Estimated by a model fitted to DFT

compound  symmetry  case  functional  result
wurtzite GaN  P63mc  interstitial Cr next to interstitial O  surrogate HSE06 hybrid DFT  pair binding energy ((Cr_i–O_i) (q = +2) from Cr_i (q = +2) + O_i (q = 0), energy released on pairing) 1.04 eV
diamond (C)  -  Cl_i-B_C pair  estimated HSE06 hybrid DFT  pair binding energy ((B_C–Cl_i) (q = +1) from B_C (q = -1) + Cl_i (q = +1) + h⁺, energy released on pairing) 2.04 eV
bixbyite In2O3  No. 206  N_i-C_O pair  ML-HSE06 hybrid DFT  pair binding energy ((C_O–N_i) (q = +5) from C_O (q = +4) + N_i (q = +1), energy released on pairing) 2.17 eV
baddeleyite-type HfO2  -  Nb_Hf-F_O pair  ML-HSE06 hybrid DFT  pair binding energy (neutral defects, energy released on pairing) 1.45 eV
B4 ZnO  -  Cl_O-Ca_Zn pair  estimated HSE06 hybrid DFT  pair binding energy (neutral defects, energy released on pairing) -0.08 eV
zinc-blende GaAs  -  P_Ga-As_Ga pair  ML-estimated HSE06 hybrid DFT  pair binding energy ((As_Ga–P_Ga) (q = +1) from As_Ga (q = 0) + P_Ga (q = +1), energy released on pairing) 0.41 eV
zinc-blende ZnSe  F-43m  N on Se's site next to interstitial O  estimated HSE06 hybrid DFT  pair binding energy ((N_Se–O_i) (q = -1) from N_Se (q = -1) + O_i (q = 0), energy released on pairing) 0.53 eV
rutile O2Sn  P42/mnm  substitutional Re impurity at the Sn site adjacent to a substitutional Ga impurity at the Sn site  ML-predicted HSE06 hybrid DFT  pair binding energy ((Ga_Sn–Re_Sn) (q = +1) from Ga_Sn (q = -1) + Re_Sn (q = +2), energy released on pairing) 1.05 eV
α-quartz SiO2  P3221  Ga on Si's site next to Sc on Si's site  estimated HSE06 hybrid DFT  pair binding energy (p-type limit, EF = Ev, energy released on pairing) 0.88 eV
beta-Ga2O3  No. 12  C_i-N_O pair  estimated HSE06 hybrid DFT  pair binding energy ((N_O–C_i) (q = -1) from N_O (q = -1) + C_i (q = 0), energy released on pairing) 0.66 eV
molybdenite (MoS2)  No. 194  W_Mo-La_Mo pair  ML-estimated HSE06 hybrid DFT  pair binding energy ((La_Mo–W_Mo) (q = 0) from La_Mo (q = 0) + W_Mo (q = 0), energy released on pairing) 0.07 eV
β-Si3N4  -  O_N-I_N pair  surrogate HSE06 hybrid DFT  pair binding energy (EF = Ev + Eg/2, energy released on pairing) -0.06 eV
zinc-blende SiGe  -  Sn_Si-Be_Ge pair, chemically ordered alloy  surrogate HSE06 hybrid DFT  pair binding energy (EF = Ev + Eg/2, energy released on pairing) 0.18 eV
zinc-blende ZnS  F-43m  Al on Zn's site next to Zr on Zn's site  ML-HSE06 hybrid DFT  pair binding energy (neutral defects, energy released on pairing) 0.16 eV
rutile GeO2  -  Ti_Ge-N_O pair  estimated HSE06 hybrid DFT  pair binding energy ((N_O–Ti_Ge) (q = +3) from N_O (q = +3) + Ti_Ge (q = 0), energy released on pairing) 0.21 eV
monoclinic HfZrO4  No. 7  Mg_Zr-Ge_Zr pair, chemically ordered alloy  ML-predicted HSE06 hybrid DFT  pair binding energy ((Ge_Zr–Mg_Zr) (q = 0) from Ge_Zr (q = 0) + Mg_Zr (q = 0), energy released on pairing) 0.89 eV